Surrogate-model predictions

Within estimated r2SCAN+rVV10, Fd-3m YNi2 (100) covered by Pm-3n Nb3Au (100) is found to have a W_sep of 4.2 J/m2.